Surrogate-model predictions for known or invented materials.

With ML-DFT-r2SCAN, we obtain for lutetium(III) phosphate(112) surface [I4₁/amd, #141] (from the bulk band edges) a valence band maximum below the vacuum level of 8.21 eV.

With ML-DFT-r2SCAN, we obtain for Ba₈SrPt₄ [C2/m, #12] a formation energy per atom of -0.64 eV atom⁻¹.

With ML-r2SCAN+U, we obtain for NiRuF₆(110) surface [Amm2, #38] (from the bulk band edges) a valence band maximum below the vacuum level of 7.86 eV.

Calculations on Ba2SrAg [P212121] with ML-DFT-PBEsol yield a bulk elastic modulus of 13.8 GPa.

With ML-DFT-r2SCAN, we obtain for Sr₅VAg₂Pt₂ [R3̄m, #166] an estimated VBM–CBM gap of 0.00 eV.

Calculations on Ir(100)/MoSi₂N₄ monolayer with ML-r2SCAN+rVV10 yield an ideal work of separation (unrelaxed) of 0.54 J/m^2.

Calculations on ZrNi₂Ga/Ge(001) with ML-r2SCAN with HSE06 band edges (remark: this method failed a lab check) yield an n-type Schottky barrier height of 0.40 eV.

With ML-r2SCAN+rVV10, we obtain for monolayer PdS2 on NbC(100) an ideal work of separation (unrelaxed) of 0.99 J/m^2.

With ML-revTPSS, we obtain for Hf₃Co₂Tl₇ [C2/c, #15] an estimated VBM–CBM gap of 0.00 eV.

Calculations on Cu vacancy in CuZn2GaTe4 [I-42m] with an ML model of the study of a defect (r2SCAN, against HSE06's band edges) (remark: further charges may be stable) yield a defect formation enthalpy at mid-gap EF under the growth conditions most favourable to the defect of -0.32 eV.

With ML-DFT-r2SCAN, we obtain for CdGaSbTe [R3m, #160] (temp. 300 K) a kL (no isotope scattering) of 7.2 W/(m K).

With ML-r2SCAN+U, we obtain for the (101) surface of SrNiSnO4 [Imma] (from the bulk band edges) a valence band maximum below the vacuum level of 3.00 eV.

With ML-r2SCAN with HSE06 band edges, we obtain for Ta₂B/InAlAs₂(001) (remark: this method failed a lab check) an n-type Schottky barrier height of 0.58 eV.

With an ML model of a dielectric-dependent hybrid + spin-orbit coupling, we obtain for CaZr0.25Sn0.75O3/SrZr0.75Sn0.25O3 on Ba0.5Sr0.5Hf0.5Sn0.5O3(001) (remark: this method failed a lab check) a valence band offset (CaZr₀.₂₅Sn₀.₇₅O₃ relative to SrZr₀.₇₅Sn₀.₂₅O₃) of -0.06 eV.

With ML-r2SCAN+rVV10, we obtain for amorphous silicon aluminum titanium oxide (Al/(Si+Al+Ti) = 0.23, Ti/(Si+Al+Ti) = 0.16) (remark: a learned potential made the glass) a Young modulus of 74 GPa.

Calculations on a Ru(0001) coating on SnO₂(100) with ML-r2SCAN+rVV10 with HSE06 band edges yield an n-type Schottky barrier height of 0.06 eV.

With ML-r2SCAN, quasi-harmonic to first order, we obtain for K₂Ba₃Mo₃Re₂O₂₀ [I4₁/a, #88] a direction-averaged linear expansion coefficient αL(300 K) computed with the r2SCAN functional of 16.6 ppm/K.

With ML-DFT-r2SCAN, we obtain for Nb₁₄ReAl [P4/mmm, #123] an estimated VBM–CBM gap of 0.00 eV.

Calculations on crystalline Sr on a SiO₂ substrate with ML-DFT-r2SCAN (remark: a learned potential made the glass; this method failed a lab check) yield an effective work function of 2.84 eV.

Calculations on Sc₅AlSb₂ [P1, #1] with ML-DFT-r2SCAN yield a formation energy per atom of -0.74 eV atom⁻¹.

With ML-DFT-r2SCAN, we obtain for TiNi₆Ga(111) surface [P4/mmm, #123] a surface energy σ of 2.44 J/m^2.

With ML-r2SCAN+rVV10 with HSE06 band edges, we obtain for Fm3̄m CaTe(100) with a P6₃/mmc Ti₂GaC(0001) overlayer (remark: this method failed a lab check) an n-type Schottky barrier height of -0.04 eV.

Calculations on ordered CdTe₀.₁₂₅Se₀.₇₅S₀.₁₂₅ [P1̄, #2] with ML-B3LYP (remark: without LO-TO splitting) yield a top zone-centre optical mode of 247 cm⁻¹.

With ML-r2SCAN+rVV10 with HSE06 band edges, we obtain for Cmce Ba₂PdF₆(100) on P6₃mc GaN(112̄0) a valence band offset (Ba₂PdF₆ relative to GaN) of -1.59 eV.